Estimates from a network trained on simulations for materials that may not exist (not calculations):

ML-r2SCAN+rVV10 and r2SCAN run on Cu3TaTe3S (R3m) finished: highest e_31,f under substrate clamping = 0.14 C/m²
ML-r2SCAN+rVV10 and r2SCAN run on P2TeS6 (R3) finished: highest e_31,f under substrate clamping = 1.3 C/m²
ML-r2SCAN run on ordered Ge0.5Sn0.5S2 (I-4) finished: highest e_31,f under substrate clamping = 0.24 C/m²
ML-r2SCAN+U and HSE06 run on Li2VO(P2O7) (P4bm) finished: highest e_31,f under substrate clamping = 0.34 C/m²
ML-r2SCAN+U and HSE06 run on NiMn2GeO6 (P1) finished: highest e_31,f under substrate clamping = 0.9 C/m²
ML-r2SCAN run on CaSi4O9 (C2) finished: highest e_31,f under substrate clamping = 0.5 C/m²
ML-r2SCAN+U and HSE06 run on TiGe3O9 (P2_1) finished: highest e_31,f under substrate clamping = 0.4 C/m²
ML-r2SCAN+rVV10 and r2SCAN run on Pt5Hf4GeS20 (C2221) finished: highest e_31,f under substrate clamping = 0.10 C/m²
ML-r2SCAN and HSE06 run on Sm2Sc3In3O12 (C2) finished: highest e_31,f under substrate clamping = 0.18 C/m²
ML-r2SCAN run on Hg4SiTe6 (P2_13) finished: highest e_31,f under substrate clamping = 0.26 C/m²
ML-r2SCAN run on LaAgCdP2 (P3m1) finished: highest e_31,f under substrate clamping = 0.6 C/m²
ML-r2SCAN run on Be2GeSiP4 (I-4) finished: highest e_31,f under substrate clamping = 0.13 C/m²
ML-r2SCAN+rVV10 and r2SCAN run on AgInGeSe4 (I-4) finished: highest e_31,f under substrate clamping = 0.24 C/m²
ML-r2SCAN+U and HSE06 run on ZrP3O9 (Cc) finished: highest e_31,f under substrate clamping = 0.16 C/m²
ML-r2SCAN run on LiBe2InS4 (I-42m) finished: highest e_31,f under substrate clamping = 0.16 C/m²
ML-r2SCAN+U run on Mg2W3O8 (P63mc) finished: highest e_31,f under substrate clamping = 0.4 C/m²